Machine-learning estimates for known or invented materials (not first-principles results)

| Compound | Symmetry | Method | Im ε_inter at ħω = 5 eV |
|---|---|---|---|
| V₃RuSi₈ | P4/mmm | ML-DFT (r2SCAN) | 21.9 |
| Sc₃TaTi₂Ru₆ | Pm | ML-DFT (r2SCAN) | 14.4 |
| Pd₃Ag₄Au₄ | Immm | ML-DFT (r2SCAN) | 4.53 |
| Sc₃Si₄Ir₆Rh₃ | C2/m | ML-DFT (r2SCAN) | 9.0 |
| Ti₈C₃N₄ | C2/m | ML-DFT (r2SCAN) | 9.3 |
| Sc₄Pd₂Pt | R3̄m | ML-DFT (r2SCAN) | 10.7 |
| Ta₅Ti₃VMo | P4̄3m | ML-DFT (r2SCAN) | 13.4 |
| Hf5AsSb3 | P63/mcm | ML-DFT (r2SCAN) | 12.2 |
| Sr₆Ag₄Pd₂Pt₃ | C2/c | ML-DFT (r2SCAN) | 4.07 |
| Y₃Mg₅Ga₅Cu₃Sn₂ | I4̄ | ML-DFT (r2SCAN) | 6.09 |
| WNi6Ag | P4/mmm | ML-DFT (r2SCAN) | 6.64 |
| Mg₂Zn₂CuP₄ | Cmc2₁ | ML-DFT (r2SCAN) | 11.6 |
| AlInIr₆Pt₆W₂ | P4/mmm | ML-DFT (r2SCAN) | 8.9 |
| Pd2AuTe3 | P-3m1 | ML-DFT (r2SCAN) | 5.08 |
| YSc₃Cd₂ | Pmc2₁ | ML-DFT (r2SCAN) | 5.21 |
| SrRh3Ir2 | P6/mmm | ML-DFT (r2SCAN) | 5.29 |
| ScPdB₃ | Pmm2 | ML-DFT (r2SCAN) | 8.08 |
| MgZr3Co2 | P4/mmm | ML-DFT (r2SCAN) | 9.2 |
| Sc₃Ru₂Rh | P4/mmm | ML-DFT (r2SCAN) | 13.1 |
| Y₅Zn₃InNi₄B₃ | P4mm | ML-DFT (r2SCAN) | 6.92 |
| Hg₃Tl₆Se₂S | C2/m | ML-r2SCAN+rVV10 | 5.64 |
| ScPt₂Ga₂ | R3̄m | ML-DFT (r2SCAN) | 9.7 |
| Ba₂Cu₄In₃Sb | P4̄m2 | ML-DFT (r2SCAN) | 5.50 |
| La₂Ga₄In₃Cu | P4̄m2 | ML-DFT (r2SCAN) | 6.70 |
| MnCuAu₄ | P4/mmm | ML-DFT (r2SCAN) | 5.46 |
| La₁₀Mn₅Al₃Cr₄ | P1 | ML-DFT (r2SCAN) | 5.87 |
| BaY₄Al₅ | P4/mmm | ML-DFT (r2SCAN) | 4.10 |
| Cd₂Zn | Fm3̄m | ML-DFT (r2SCAN) | 1.31 |
| Sr6NiCu5 | Immm | ML-DFT (r2SCAN) | 2.99 |
| YRhAgGa₂ | P4/nmm | ML-DFT (r2SCAN) | 6.63 |
| Zr₂Ta₃Re | P6₃/mmc | ML-DFT (r2SCAN) | 11.9 |
| Ca12Sc9Nb8Ga4 | I4/mmm | ML-DFT (r2SCAN) | 4.56 |